Rough figures, taken from calculations and perturbed at random.

We report the approximate HSE06 energy relative to the main interface site (in place of Ge, in the second atomic layer of Si0.5Ge0.5) for Si₀.₅Ge₀.₅ on Ge(001) with a substitutional S impurity (Ge or Si site) at the interface (1.55×10¹⁴ per cm²) (remark: the alloy is an ordered stand-in) as about 0.0 eV.
Question: For GaAs0.125P0.875/GaP on GaAs0.625P0.375(001), what is the hole barrier from the first layer into the second in approximate HSE06+SOC? Answer: about 0.1 eV.
Within the approximate r2SCAN approximation, the segregation energy (from the interior of In0.25Ga0.75N) for Sc in place of Ga or In at the interface of In0.25Ga0.75N on GaN(0001) (2.85×10¹⁴ per cm²) (remark: a nearly equal site gives another shift) takes the value -0.06 eV.
The value we adopt for the approximate r2SCAN segregation energy (from the interior of Al0.5Ga0.5As) of substitutional Zn on the Al or Ga site at the Al₀.₅Ga₀.₅As/GaAs(001) heterointerface (0.78×10¹⁴ per cm²) is about -0.1 eV.
Using approximate r²SCAN+rVV10 with HSE06 band edges, we find that the electron barrier from the lower sheet into the upper for WSi2N4 on phosphorene is about 1.10 eV.
We consider Li migration by the interstitial mechanism in HfO2 (Pca21, polar orthorhombic, charge +1), for which the approximate HSE06 migration barrier (along [0 0 1]) is 1.2 eV.
In the approximate HSE06 description of a pair made of an O-site vacancy and an Al atom occupying a Ga lattice site in ZnGaInO₄ (P2/m, an ordered alloy), the metastable transition level above valence band (+1/0) is 2.33 eV.
Note that the approximate HSE06 binding energy (positive if they attract) (between neutral defects) for a pair made of a Sc atom occupying an Al lattice site and a Ca atom occupying an Al lattice site in AlN is -0.30 eV.
This section concerns the Nb₃Cr/a-SiO₂ interface (remark: a learned potential made the glass; doubtful), whose hole barrier in approximate r²SCAN with HSE06 band edges is about 5.80 eV.
Note on C migration by the interstitial mechanism in GaSb (F-43m, zinc-blende, charge 0): migration barrier (in all three dimensions) with approximate r2SCAN is about 0.44 eV.
